Output of a DFT surrogate for known or invented materials

Formula, Method, Remark, Density [g/cm³]
glassy B50Ni38W12, ML-r2SCAN, a learned potential made the glass, 9.23
amorphous Ba48Si23Te29, ML-r²SCAN+rVV10, a learned potential made the glass, 4.78
glassy Sb27Se25Ta29Te19, ML-r²SCAN+rVV10, a learned potential made the glass, 7.72
"glassy La2O3-ZrO2-HfO2 (35.1 mol% ZrO2 and 29.7 mol% HfO2, balance La2O3)", ML-r²SCAN+rVV10, a learned potential made the glass, 6.70
"glassy HfO2-ZrO2-K2O (29.3 mol% ZrO2 and 8.7 mol% K2O, balance HfO2)", ML-r²SCAN+rVV10, a learned potential made the glass, 7.43
glassy Nb0.52Ta0.48O2.5, ML-r²SCAN+rVV10, a learned potential made the glass, 5.65
amorphous La43Ge29Zr28 oxide, ML-r²SCAN+rVV10, a learned potential made the glass, 5.55
glassy Hf0.93Ti0.07OxNy (N/(N+O) = 0.5), ML-r²SCAN+rVV10, a learned potential made the glass, 9.77
glassy S72Si28, ML-r²SCAN+rVV10, a learned potential made the glass, 2.05
amorphous Hf74Sr17Al9 oxide, ML-r²SCAN+rVV10, a learned potential made the glass, 8.07
melt-quenched amorphous B19Fe76Zr5, ML-r2SCAN, a learned potential made the glass, 7.31
amorphous Si73Mg27 oxynitride with 50% N, ML-r²SCAN+rVV10, a learned potential made the glass, 2.84
glassy P0.93Al0.07O2.43, ML-r²SCAN+rVV10, a learned potential made the glass, 2.53
amorphous Sb59Sn24Ga17 oxide, ML-r²SCAN+rVV10, a learned potential made the glass, 5.97
"glassy Nb2O5-SiO2-HfO2 (27.7 mol% HfO2 and 25.8 mol% Nb2O5, balance SiO2)", ML-r²SCAN+rVV10, a learned potential made the glass, 4.38
"glassy SiO2-Ta2O5-La2O3-Nb2O5 (23.6 mol% Ta2O5, 10.7 mol% La2O3 and 8.6 mol% Nb2O5, balance SiO2)", ML-r²SCAN+rVV10, a learned potential made the glass, 5.03